Machine-learning estimates, not calculations

estimated HSE06 run on monoclinic HfO₂ [No. 14], Te-W pair (Te_{O}–W_{Hf}) finished: complex binding energy (Te_{O}⁶⁺ + W_{Hf}²⁺ ⇌ (Te_{O}–W_{Hf})⁸⁺, positive = bound) = -1.85 eV
ML-predicted HSE06 run on 4H-SiC, S-Y pair (S_{Si}–Y_{C}) (remark: shallow levels aren't counted) finished: (0/-) level relative to the valence band maximum = 2.7 eV
ML-estimated r²SCAN run on Y₃Al₅O₁₂ [No. 230], Moᵢ diffusion, garnet, q = +1 finished: migration barrier = 1.03 eV
ML-predicted HSE06 run on zinc-blende GaAs [F-43m], C on As's site next to P on Ga's site finished: complex binding energy (neutral pair from neutral constituents, positive = bound) = 1.36 eV